Surrogate-model predictions

At the estimated r2SCAN+rVV10 level, ZrTe$_{5}$ (010) on top of TaNi$_{2}$ (110) shows an ideal work of separation of 1.63 J m-2. At the estimated r2SCAN+rVV10 level, TiAl$_{3}$ (101) on top of AuSn (10$\bar{1}$1) shows an ideal work of separation of 2.54 J m-2. According to estimated r2SCAN+rVV10, Co$_{2}$FeAl (111) on top of NiSi (001) has an ideal work of separation of 4.39 J m-2. According to estimated r2SCAN+rVV10, BaNbO$_{3}$ (100) on top of ZnIn$_{2}$Te$_{4}$ (100) (remark: this method failed a lab check: work of separation) has an ideal work of separation of 0.95 J m-2. According to estimated r2SCAN+rVV10, TiRu (111) on top of BaHCl (001) (remark: this method failed a lab check: work of separation) has an ideal work of separation of 0.85 J m-2. At the estimated r2SCAN+rVV10 level, Ti$_{5}$Si$_{3}$ (10$\bar{1}$0) on top of TaN (10$\bar{1}$0) [P$\bar{6}$m2] shows an ideal work of separation of 3.89 J m-2. According to estimated r2SCAN+rVV10, FeNi$_{3}$ (111) on top of BaF$_{2}$ (111) (remark: this method failed a lab check: work of separation) has an ideal work of separation of 0.62 J m-2. According to estimated r2SCAN+rVV10, P4/nmm Ta2Se(001) on I4/m Ti5Se4(100) has an ideal work of separation of 0.45 J m-2. According to estimated r2SCAN+rVV10, NdCd (110) on top of Au$_{2}$O$_{3}$ (010) (remark: this method failed a lab check: work of separation) has an ideal work of separation of 4.95 J m-2. At the estimated r2SCAN+rVV10 level, YCrO$_{3}$ (100) on top of GaP (110) shows an ideal work of separation of 1.65 J m-2. At the estimated r2SCAN+rVV10 level, Mo$_{2}$B (001) on top of monoclinic Al$_{2}$O$_{3}$ (100) (remark: this method failed a lab check: work of separation) shows an ideal work of separation of 1.54 J m-2. According to estimated r2SCAN+rVV10, I4/mmm NbPd3(001) on P4/nmm SnO(001) (remark: this method failed a lab check: work of separation) has an ideal work of separation of 1.87 J m-2. According to estimated r2SCAN+rVV10, NbO (100) on top of BaSb$_{2}$O$_{6}$ (11$\bar{2}$0) (remark: this method failed a lab check: work of separation) has an ideal work of separation of 3.48 J m-2. According to estimated r2SCAN+rVV10, PtGe$_{2}$ (110) on top of cubic GaN (110) (remark: this method failed a lab check: work of separation) has an ideal work of separation of 1.54 J m-2. According to estimated r2SCAN+rVV10, LuMg (100) on top of La$_{2}$O$_{2}$Te (102) (remark: this method failed a lab check: work of separation) has an ideal work of separation of 1.48 J m-2. According to estimated r2SCAN+rVV10, Co$_{2}$MnGa (110) on top of Nb$_{3}$Al$_{2}$C (110) has an ideal work of separation of 3.87 J m-2. According to estimated r2SCAN+rVV10, SiSe$_{2}$ (010) on top of Ba$_{2}$In$_{2}$O$_{5}$ (100) has an ideal work of separation of 1.53 J m-2. At the estimated r2SCAN+rVV10 level, La (111) on a PbO (001) substrate (remark: this method failed a lab check: a work of adhesion's change between two substrates) shows an ideal work of separation of 0.62 J m-2. At the estimated r2SCAN+rVV10 level, R-3m LiPb(10-11) on Fd-3m LaNi2(110) shows an ideal work of separation of 1.82 J m-2. According to estimated r2SCAN+rVV10, Hf (0001) on a Mo$_{2}$N (101) substrate (remark: this method has passed no lab check, and failed one on pairs that react) has an ideal work of separation of 4.8 J m-2. At the estimated r2SCAN+rVV10 level, HfPdSn (110) on top of BeF$_{2}$ (01$\bar{1}$1) shows an ideal work of separation of 1.28 J m-2. According to estimated r2SCAN+rVV10, Pnnm PtGe2(010) on Im-3m Ra(110) has an ideal work of separation of 1.78 J m-2. At the estimated r2SCAN+rVV10 level, Fm-3m MgS(100) on Cmcm AgCuS(010) shows an ideal work of separation of 0.4 J m-2. At the estimated r2SCAN+rVV10 level, SnO (001) on top of CaSb$_{2}$O$_{6}$ (10$\bar{1}$2) shows an ideal work of separation of 0.71 J m-2. At the estimated r2SCAN+rVV10 level, NbIr$_{3}$ (110) on top of orthorhombic BaTiO$_{3}$ (010) (remark: this method failed a lab check: work of separation) shows an ideal work of separation of 2.42 J m-2. At the estimated r2SCAN+rVV10 level, ZrSiS (001) on top of FeRh (100) shows an ideal work of separation of 2.1 J m-2. At the estimated r2SCAN+rVV10 level, Os(0001) on Sn-ended Zr2SnC(0001) (211 MAX structure) (remark: this method has passed no lab check, and failed one on pairs that react) shows an ideal work of separation of 3.82 J m-2. At the estimated r2SCAN+rVV10 level, LaRh$_{2}$ (110) on top of ThNi$_{2}$ (10$\bar{1}$1) shows an ideal work of separation of 3.4 J m-2. According to estimated r2SCAN+rVV10, Bi$_{2}$Ru$_{2}$O$_{7}$ (100) on top of IrO$_{2}$ (110) has an ideal work of separation of 1.84 J m-2. According to estimated r2SCAN+rVV10, Cs$_{2}$S$_{3}$ (010) on top of Ga$_{2}$AsP (001) [zincblende (100)] has an ideal work of separation of 0.62 J m-2. According to estimated r2SCAN+rVV10, C2/m Sb2AsS2(20-1) on Pnma Sb2S3(100) has an ideal work of separation of 0.33 J m-2. According to estimated r2SCAN+rVV10, Mo$_{2}$N (001) on top of Nb$_{3}$B$_{2}$ (110) has an ideal work of separation of 4.36 J m-2.